In0.6875Al0.3125As0.75P0.25/In0.5Al0.4375Ga0.0625As0.875Sb0.125 on InP(110) / ML-HSE06 + spin-orbit coupling (remark: this method failed a lab check) / valence-band edge of In0.6875Al0.3125As0.75P0.25 above that of In0.5Al0.4375Ga0.0625As0.875Sb0.125: -0.21 eV
In0.5625Al0.4375As/InAs0.125P0.875 on GaAs0.25Sb0.75(001) / ML-HSE06 + spin-orbit coupling (remark: this method failed a lab check) / valence-band edge of In0.5625Al0.4375As above that of InAs0.125P0.875: 0.12 eV
Al0.5Ga0.5As/In0.0625Al0.9375As0.625Sb0.375 on In0.25Al0.75As(001) / ML-HSE06 + spin-orbit coupling (remark: this method failed a lab check) / valence-band edge of Al0.5Ga0.5As above that of In0.0625Al0.9375As0.625Sb0.375: -0.27 eV
GaSb/CdS0.8125Te0.1875 on Al0.5Ga0.5Sb(001) / ML-HSE06 + spin-orbit coupling (remark: this method failed a lab check) / valence-band edge of GaSb above that of CdS0.8125Te0.1875: 1.36 eV
CdSe/Ga0.3125Al0.6875Sb heterojunction grown on GaSb(001) / ML-HSE06 + spin-orbit coupling (remark: this method failed a lab check) / valence-band edge of CdSe above that of Al0.6875Ga0.3125Sb: -1.25 eV
AlN/In0.0625Al0.8125Ga0.125N heterojunction grown on GaN(10−10) / ML-HSE06 + spin-orbit coupling (remark: this method failed a lab check) / valence-band edge of AlN above that of In0.0625Al0.8125Ga0.125N: -0.15 eV
Cd0.9375Zn0.0625Te/Mg0.5625Cd0.4375Te heterojunction grown on Zn0.125Cd0.875Te(001) / ML-HSE06 + spin-orbit coupling (remark: this method failed a lab check) / valence-band edge of Zn0.0625Cd0.9375Te above that of Cd0.4375Mg0.5625Te: 0.39 eV
Ga0.5In0.5As/Hg0.1875Cd0.3125Mg0.5S0.3125Se0.6875 heterojunction grown on InP(001) / ML-HSE06 + spin-orbit coupling (remark: this method failed a lab check) / valence-band edge of In0.5Ga0.5As above that of Hg0.1875Cd0.3125Mg0.5S0.3125Se0.6875: 1.16 eV
Ga0.125In0.875As/In0.1875Ga0.8125As0.625Sb0.375 heterojunction grown on InP(001) / ML-HSE06 + spin-orbit coupling (remark: this method failed a lab check) / valence-band edge of In0.875Ga0.125As above that of In0.1875Ga0.8125As0.625Sb0.375: -0.25 eV
Al0.5625In0.4375As/InP heterojunction grown on GaAs(001) / ML-HSE06 + spin-orbit coupling (remark: this method failed a lab check) / valence-band edge of In0.4375Al0.5625As above that of InP: 0.15 eV
Ga0.8125In0.1875As/Sn0.125Si0.875 heterojunction grown on GaAs(110) / ML-HSE06 + spin-orbit coupling (remark: this method failed a lab check) / valence-band edge of In0.1875Ga0.8125As above that of Si0.875Sn0.125: -0.03 eV
Hg0.6875Zn0.3125Se0.0625Te0.9375/Zn0.3125Mg0.6875Te on CdTe(001) / ML-HSE06 + spin-orbit coupling (remark: this method failed a lab check) / valence-band edge of Hg0.6875Zn0.3125Se0.0625Te0.9375 above that of Zn0.3125Mg0.6875Te: 0.76 eV
AlAs/ZnSe heterojunction grown on Ge(001) / ML-HSE06 + spin-orbit coupling (remark: this method failed a lab check) / valence-band edge of AlAs above that of ZnSe: 0.45 eV
Al0.5625In0.4375As/Ga0.8125Al0.1875Sb heterojunction grown on GaSb(001) / ML-HSE06 + spin-orbit coupling (remark: this method failed a lab check) / valence-band edge of In0.4375Al0.5625As above that of Al0.1875Ga0.8125Sb: -0.64 eV
Sn0.03125Si0.96875/Ge0.34375Si0.65625 heterojunction grown on Si0.5Ge0.5(001) / ML-HSE06 + spin-orbit coupling (remark: this method failed a lab check) / valence-band edge of Si0.96875Sn0.03125 above that of Si0.65625Ge0.34375: -0.13 eV
In0.125Al0.8125Ga0.0625P/Al0.25Ga0.75As0.5P0.5 on GaAs(001) / ML-HSE06 + spin-orbit coupling (remark: this method failed a lab check) / valence-band edge of In0.125Al0.8125Ga0.0625P above that of Al0.25Ga0.75As0.5P0.5: -0.53 eV
Cd0.3125Hg0.6875S/Hg0.0625Mg0.9375S0.8125Te0.1875 heterojunction grown on ZnSe0.5625Te0.4375(001) / ML-HSE06 + spin-orbit coupling (remark: this method failed a lab check) / valence-band edge of Hg0.6875Cd0.3125S above that of Hg0.0625Mg0.9375S0.8125Te0.1875: 0.33 eV
Ga0.5Al0.5P/InP heterojunction grown on GaP(001) / ML-HSE06 + spin-orbit coupling (remark: this method failed a lab check) / valence-band edge of Al0.5Ga0.5P above that of InP: -0.64 eV
ZnSe0.125S0.875/Mg0.4375Zn0.5625S heterojunction grown on Zn0.75Mg0.25S(001) / ML-HSE06 + spin-orbit coupling (remark: this method failed a lab check) / valence-band edge of ZnS0.875Se0.125 above that of Zn0.5625Mg0.4375S: 0.56 eV
Hg0.0625Cd0.0625Mg0.875S/Hg0.125Zn0.4375Cd0.0625Mg0.375Se heterojunction grown on Zn0.375Mg0.625S(001) / ML-HSE06 + spin-orbit coupling (remark: this method failed a lab check) / valence-band edge of Hg0.0625Cd0.0625Mg0.875S above that of Hg0.125Zn0.4375Cd0.0625Mg0.375Se: -1.23 eV
Ga0.4375In0.5625P/Ga0.8125In0.1875As heterojunction grown on GaAs(001) / ML-HSE06 + spin-orbit coupling (remark: this method failed a lab check) / valence-band edge of In0.5625Ga0.4375P above that of In0.1875Ga0.8125As: -0.53 eV
In0.0625Ga0.9375As0.4375P0.5625/Al0.8125Ga0.1875As0.375Sb0.625 heterojunction grown on In0.75Al0.25As(001) / ML-HSE06 + spin-orbit coupling (remark: this method failed a lab check) / valence-band edge of In0.0625Ga0.9375As0.4375P0.5625 above that of Al0.8125Ga0.1875As0.375Sb0.625: 0.03 eV
Ge0.15625Si0.84375/Ge0.03125Si0.96875 heterojunction grown on GaAs(110) / ML-HSE06 + spin-orbit coupling (remark: this method failed a lab check) / valence-band edge of Si0.84375Ge0.15625 above that of Si0.96875Ge0.03125: 0.07 eV
ZnSe/Zn0.625Hg0.375S heterojunction grown on ZnSe(001) / ML-HSE06 + spin-orbit coupling (remark: this method failed a lab check) / valence-band edge of ZnSe above that of Hg0.375Zn0.625S: 0.29 eV